Rough figures, taken from calculations and perturbed at random

Crystal & Space group & System & Theory & Remark & Result \\
\hline
crystalline InGaZnO4, with Ga and Zn ordered in rows & - & interstitial W atoms carrying total charge +4 & approximate HSE06 & In r2SCAN a form with the displaced host atom further from the guest, or the host further rearranged, lies up to 0.8 eV below the lowest compact form & migration barrier (along [0 1 0]) 0.9 eV \\
wurtzite AlN & - & C on interstitial sites in the +2 charge state & approximate r2SCAN & - & migration barrier (within the (0 0 1) plane) 1.4 eV \\
ZrSiO4 & I41/amd & Ru migration by the interstitial mechanism, zircon-type, charge +2 & approximate HSE06 & At the highest saddle the closed shell isn't the lowest electronic state; If the spin changes on the way, to 2 unpaired electrons, the barrier in r2SCAN could be as low as 1.82 eV; If the spin changes on the way, to 2 unpaired electrons, the barrier in HSE06 could be as low as 1.93 eV & migration barrier (along [0 0 1]) 2.36 eV \\
La2O3 & - & He_i with charge 0, hexagonal & approximate r2SCAN & The lowest form's or the saddle's largest moves, in the smaller cell and then in HSE06, add up to over 0.8 Å, so HSE06's value is less sure & hopping barrier for long-range diffusion (within the (0 0 1) plane) 0.83 eV \\
SiC & F-43m & Pd(i), q = +1, 3C, unpaired electrons: 1 & approximate HSE06 & - & migration barrier (in all three dimensions) 1.59 eV \\
zinc-blende BAs & - & interstitially diffusing Br carrying total charge -1 & approximate HSE06 & - & migration barrier (in all three dimensions) 0.81 eV \\
GaP & F-43m & titanium migration by the interstitial mechanism, zinc-blende, charge +1, unpaired electrons: 3 & approximate r2SCAN & - & hopping barrier for long-range diffusion (in all three dimensions) 1.19 eV \\
TiSi2 & Fddd & vacancy-mediated P_Si (V_Si partner), C54 & approximate r2SCAN & - & hopping barrier for long-range diffusion (along [1 0 0]) 0.24 eV \\